Approximate values: calculated results with some random noise added.

The value we adopt for the approximate hybrid DFT (HSE06) shift in the band lineup of Ge with respect to Si of tin substituted for germanium or silicon at the interface of Ge grown on Si(111) (1.95×10¹⁴ per cm²) is about 0.0 eV.
Approximate r2SCAN with HSE06 band edges predicts the electron injection barrier for ScSi on ZnSe(001) (remark: this method failed a lab check: a barrier's change between two contacts on one III–V crystal; this method failed a lab check: a barrier's change between two nitrides or other such compounds on Si or Ge) to be 0.52 eV.
Note on the MgS1−xTex (x = 0.875)/CdSe1−xTex (x = 0.75) heterojunction, strained to CdSe0.25Te0.75 (110): ΔE_c (CdSe0.25Te0.75 relative to MgS0.125Te0.875) with approximate HSE06 + SOC is -1.15 eV.
The approximate r2SCAN+rVV10 result for the energy per unit area to separate the interface into unrelaxed slabs of 1L-WSe2 contacted by Rh (111) is 0.8 J/m2.
